Machine-learning estimates, not calculations

With estimated r2SCAN+rVV10, we obtain for the tantalum nitride (101̄0) (P6̄2m)/monoclinic manganese phosphorus trisulfide (001) interface (remark: this method failed a lab check: work of separation) a work of separation of 1.83 J/m².
With estimated r2SCAN+rVV10, we obtain for the cubic ScRh₃(110)/cubic lead selenide (110) interface (remark: this method failed a lab check: work of separation) a work of separation of 2.24 J/m².
Calculations on Fm-3m PaN(111) on Pmmm KAuO2(001) with estimated r2SCAN+rVV10 (remark: this method failed a lab check: work of separation) yield a work of separation of 0.63 J/m².
Calculations on P-6m2 MoP(10-11) on Cmcm CaSO4(100) with estimated r2SCAN+rVV10 (remark: this method failed a lab check: work of separation) yield a work of separation of 0.66 J/m².